Predictions of a model fitted to DFT (not simulated directly)

ML-r2SCAN+rVV10 predicts that Te2S (No. 5) has a DOS effective mass m*_DOS (holes) of 0.92 m0.
ML-r2SCAN+U+rVV10 predicts that Rb2KInBr6 (C2/m) has a DOS effective mass m*_DOS (holes) of 7.1 m0.
ML-r2SCAN+rVV10 gives Rb6VAs3O (P213) a DOS effective mass m*_DOS (holes) of 6.7 m0.
ML-r2SCAN+rVV10 gives K2FrH3 (No. 164) a DOS effective mass m*_DOS (holes) of 1.43 m0.
ML-r2SCAN+U predicts that V2ZrNa2O6 (No. 12) has a DOS effective mass m*_DOS (holes) of 8.2 m0.
ML-DFT-r2SCAN predicts that NbYO4 (No. 13) has a DOS effective mass m*_DOS (holes) of 2.63 m0.
ML-DFT-r2SCAN predicts that MgSeO4 (P212121) has a DOS effective mass m*_DOS (holes) of 9.6 m0.
ML-r2SCAN+rVV10 predicts that Y2NpCs2S6 (No. 12) has a DOS effective mass m*_DOS (holes) of 10.8 m0.
ML-r2SCAN+rVV10 gives C12H10Au2N2O4Pd (No. 2) a DOS effective mass m*_DOS (holes) of 6.5 m0.
ML-DFT-r2SCAN predicts that HfRb4O4 (No. 87) has a DOS effective mass m*_DOS (holes) of 10.6 m0.
ML-DFT-r2SCAN predicts that TlKO2 (No. 166) has a DOS effective mass m*_DOS (holes) of 8.9 m0.
ML-r2SCAN+rVV10 gives C16H32Ni3N6O16S2 (No. 2) a DOS effective mass m*_DOS (holes) of 9.0 m0.
ML-r2SCAN+rVV10 predicts that La2H2I3Br (No. 156) has a DOS effective mass m*_DOS (holes) of 4.3 m0.
ML-r2SCAN+rVV10 gives CaRb3KCs2Br8 (No. 166) a DOS effective mass m*_DOS (holes) of 9.6 m0.
ML-r2SCAN+rVV10 predicts that AgB3H6N3S (No. 2) has a DOS effective mass m*_DOS (holes) of 4.4 m0.
ML-DFT-r2SCAN gives ScCa2CsF8 (No. 148) a DOS effective mass m*_DOS (holes) of 28.1 m0.